{"compound": "FeSeO3Br", "space_group": "P1", "method": "ML-r2SCAN", "bandgap pressure coefficient αP [meV/GPa]": -10}
{"compound": "Ni3BaB4O10", "space_group": "P1", "method": "ML-r²SCAN+U", "bandgap pressure coefficient αP [meV/GPa]": 15}
{"compound": "NdYO2S", "space_group": "P3m1", "method": "ML-r2SCAN", "remark": "4f levels left out", "bandgap pressure coefficient αP [meV/GPa]": 17}
{"compound": "Al2Te2W3Se7", "space_group": "I-42m", "method": "ML-r²SCAN+rVV10", "bandgap pressure coefficient αP [meV/GPa]": -20}
{"compound": "Ba3Al2As4", "space_group": "C2/c", "method": "ML-r²SCAN+rVV10", "bandgap pressure coefficient αP [meV/GPa]": -34}
{"compound": "Y3SmH3O6", "space_group": "P63/m", "method": "ML-r2SCAN", "remark": "4f levels left out", "bandgap pressure coefficient αP [meV/GPa]": 8}
{"compound": "Ca2MgIn12O21", "space_group": "Pmn21", "method": "ML-r2SCAN", "bandgap pressure coefficient αP [meV/GPa]": 33}
{"compound": "C8H24MnPb4N2S10", "space_group": "I-4", "method": "ML-r²SCAN+rVV10", "bandgap pressure coefficient αP [meV/GPa]": -88}
{"compound": "V4BaO8", "space_group": "Pm", "method": "ML-r²SCAN+U", "bandgap pressure coefficient αP [meV/GPa]": -15}
{"compound": "Al2O5C", "space_group": "Ama2", "method": "ML-r2SCAN", "bandgap pressure coefficient αP [meV/GPa]": 31}
{"compound": "NbNaN2", "space_group": "R-3m", "method": "ML-r2SCAN", "bandgap pressure coefficient αP [meV/GPa]": -4}
{"compound": "tricalcium tungstate", "space_group": "R-3", "method": "ML-r2SCAN", "bandgap pressure coefficient αP [meV/GPa]": 17}
{"compound": "Bi4TmS2BrO6", "space_group": "P3", "method": "ML-r2SCAN", "remark": "4f levels left out", "bandgap pressure coefficient αP [meV/GPa]": -4}
{"compound": "WIrSr2O6", "space_group": "I4/mmm", "method": "ML-r²SCAN+U", "bandgap pressure coefficient αP [meV/GPa]": -10}
{"compound": "BiInAg2Te4", "space_group": "I-42m", "method": "ML-r²SCAN+rVV10", "bandgap pressure coefficient αP [meV/GPa]": -24}
{"compound": "strontium cobalt vanadate", "space_group": "I41cd", "method": "ML-r²SCAN+U", "bandgap pressure coefficient αP [meV/GPa]": -23}
{"compound": "CaMg2WO6", "space_group": "P21", "method": "ML-r2SCAN", "bandgap pressure coefficient αP [meV/GPa]": 9}
{"compound": "SnSrSe3", "space_group": "R-3c", "method": "ML-r2SCAN", "bandgap pressure coefficient αP [meV/GPa]": 22}
{"compound": "C8H12OsO2S2", "space_group": "C2/c", "method": "ML-r²SCAN+rVV10", "bandgap pressure coefficient αP [meV/GPa]": -38}
{"compound": "AcPS4", "space_group": "P21/c", "method": "ML-r²SCAN+rVV10", "bandgap pressure coefficient αP [meV/GPa]": -36}
{"compound": "strontium magnesium molybdate double perovskite", "space_group": "P21/c", "method": "ML-r²SCAN+U", "bandgap pressure coefficient αP [meV/GPa]": 9}
{"compound": "ZrSiS2O10", "space_group": "Cm", "method": "ML-r2SCAN", "bandgap pressure coefficient αP [meV/GPa]": 45}
{"compound": "SAu2F8", "space_group": "P-1", "method": "ML-r²SCAN+rVV10", "bandgap pressure coefficient αP [meV/GPa]": -35}
{"compound": "C8H8ClAuP2", "space_group": "P-1", "method": "ML-r²SCAN+rVV10", "bandgap pressure coefficient αP [meV/GPa]": -122}
{"compound": "V2CoBa3O9", "space_group": "P-3m1", "method": "ML-r²SCAN+U", "bandgap pressure coefficient αP [meV/GPa]": -25}
{"compound": "Ca2MgZrS5", "space_group": "Cmc21", "method": "ML-r²SCAN+rVV10", "bandgap pressure coefficient αP [meV/GPa]": -94}
{"compound": "MgPbTeO6", "space_group": "P42nm", "method": "ML-r2SCAN", "bandgap pressure coefficient αP [meV/GPa]": 45}
{"compound": "Mg2Ba2O8", "space_group": "P21/c", "method": "ML-r2SCAN", "bandgap pressure coefficient αP [meV/GPa]": 20}
{"compound": "Cs7HfInTe7", "space_group": "P21/m", "method": "ML-r²SCAN+rVV10", "bandgap pressure coefficient αP [meV/GPa]": -31}
{"compound": "Mo2GaLiO8", "space_group": "P-3m1", "method": "ML-r2SCAN", "bandgap pressure coefficient αP [meV/GPa]": 5}
{"compound": "CoRbKCsF6", "space_group": "P1", "method": "ML-r²SCAN+U", "bandgap pressure coefficient αP [meV/GPa]": -7}
{"compound": "perovskite calcium stannate", "method": "ML-r2SCAN", "bandgap pressure coefficient αP [meV/GPa]": 61}